ML estimates for known or invented materials (not first-principles results).

| Formula | Space group | Case | Theory | Remark | Result |
|---|---|---|---|---|---|
| TaRh6Sn5(100) surface | Cmmm | - | an ML model of the study of adsorption in HSE06+D4 (starting from r2SCAN's structures) | - | adsorption energy of nitrogen from HSE06 with the D4 dispersion correction -0.12 eV |
| Sc2Si2O7 | C2/m | Zr on Sc's site | ML-r2SCAN with HSE06 band edges | further charges may be stable | charge-state transition level (+/0) referenced to the VBM 5.37 eV |
| Ti3HgC | Pm-3m | (210) surface | ML-DFT (r2SCAN) | - | WF 3.69 eV |
| monolayer α-In2Se3 (tetrahedral In down) on NiTe2 | - | - | ML-r2SCAN+rVV10 with HSE06 band edges | this method failed a lab check | n-type Schottky barrier 0.60 eV |
| terbium disulfide (TbS2) | P21/c | - | ML-r2SCAN+rVV10 | 4f levels left out | predicted electronic band gap 0.59 eV |
| gallium(III) telluride (Ga2Te3) | Imm2 | - | ML-r2SCAN+rVV10 | without LO-TO splitting | top zone-centre optical mode 237 cm⁻¹ |
| amorphous La0.7Ga0.3O1.5 on In2AsP | - | - | ML-r2SCAN with hybrid band edges | a learned potential made the glass; this method failed a lab check | conduction-edge offset (insulator relative to the semiconductor) 2.70 eV |
| MgTi3O4N2 | P1 | - | ML-DFT (r2SCAN) | - | predicted electronic band gap 2.16 eV |